Machine-learning estimates, not calculations

ML-estimated HSE06 hybrid DFT predicts that a Sr dopant on a C site adjacent to vanadium in an interstitial position in 4H-SiC (remark: shallow levels aren't counted) has a (3+/2+) thermodynamic transition level above the valence band edge of 0.44 eV.
ML-HSE06 hybrid DFT predicts that the Li-N pair (Liᵢ–Nᵢ) in monoclinic HfO₂ (remark: shallow levels aren't counted) has a (3+/2+) thermodynamic transition level above the valence band edge of 1.79 eV.
estimated HSE06 hybrid DFT gives the Sn-vacancy pair (Sn_Si–V_O) in α-quartz SiO₂ (remark: shallow levels aren't counted) a (0/-) thermodynamic transition level above the valence band edge of 6.23 eV.
ML-predicted HSE06 hybrid DFT gives interstitial C next to interstitial Li in wurtzite GaN (P63mc) (remark: shallow levels aren't counted) a (2+/+) thermodynamic transition level above the valence band edge of 1.22 eV.
ML-HSE06 hybrid DFT gives the P-Cu pair (P_Sn–Cuᵢ) in cassiterite (SnO₂) (remark: shallow levels aren't counted) a (3+/2+) thermodynamic transition level above the valence band edge of 1.22 eV.
estimated HSE06 hybrid DFT gives P on O's site next to Sn on Ga's site in InGaZnO4 (P2/m) (an ordered alloy) (remark: shallow levels aren't counted) a (+/0) thermodynamic transition level above the valence band edge of 1.52 eV.
estimated HSE06 hybrid DFT predicts that the vacancy-Li pair (V_Al–Liᵢ) in θ-Al₂O₃ (remark: shallow levels aren't counted) has a (0/-) thermodynamic transition level above the valence band edge of 1.08 eV.